About these data: all values are estimated by a machine-learned model of the named method and are neither calculated nor measured. Some random noise has been added.

For Co(0001) in contact with In2O3(01-12) (corundum structure) across an interface containing B at an areal density of 10.2 nm^-2 (remark: not checked against measurements), the relaxed work of separation (cost per unit area of detaching the film, with the impurity on the more favourable face) at the surrogate r2SCAN level of theory is about 2.58 J/m2.
Using surrogate HSE06, we find that the complex binding energy (sum of the two neutral formation energies minus that of the neutral pair) for the In vacancy and the Mg_Zn substitutional defect in adjacent positions in the InGaZnO4 (P2/m) lattice is 0.1 eV.
For In on the Si sublattice at the interface of VRh3 on Si(111) (remark: an idealized interface), the surrogate r2SCAN segregation energy (minimum dopant energy over interface sites minus its energy within the semiconductor) is about -1.43 eV.
As for a complex of one vacancy and two In and two Bi on adjoining lattice sites in silicon (remark: all defects neutral), the total cluster binding energy with surrogate HSE06 comes out at about 7.00 eV.
For the Sn(100)/LiF(001) (rock salt structure) interface with O at a coverage of 1/2 ML (remark: not checked against measurements), the surrogate r2SCAN interfacial work of separation is 0.1 J/m2.
When interstitial Co at an interface site in the Na (bcc)/Si(001) stack (remark: an idealized interface) is treated with surrogate r2SCAN, the minimum segregation energy (interface minus semiconductor interior, at the most favourable site) is about -1.42 eV.
The interface segregation energy obtained with surrogate r2SCAN for interstitial Hf in the interfacial region of Ag/SiGe(001) (remark: an idealized interface) is -1.48 eV.
This section concerns the nearest-neighbour configuration of H occupying one C site and the As-on-Si substitution in 3C-SiC, whose neutral binding energy (referenced to the two isolated neutral defects, positive if pairing is favoured) in surrogate HSE06 is 2.4 eV.
